Approximate values from a learned model for known or invented materials:

With ML-r²SCAN, we obtain for Ir and O on each other's sites in OIr3 (Pm-3m) (charge: 0) an energy to exchange two nearby atoms of 1.57 eV.